Estimated by a model fitted to DFT

Formula	Case	Theory	Complex binding energy for As_O⁻ + Y_Ge⁻ ⇌ (As_O–Y_Ge)²⁻ (> 0 is attractive) [eV]
α-quartz GeO₂	Y-As pair (Y_Ge–As_O)	ML-predicted HSE06	-0.57